{"compound": "Ti2CO", "space_group": "P4/mmm", "method": "ML-r²SCAN", "incompressibility [GPa]": 255}
{"compound": "Ni4Cu3Ge", "space_group": "Pm-3m", "method": "ML-r²SCAN", "incompressibility [GPa]": 194}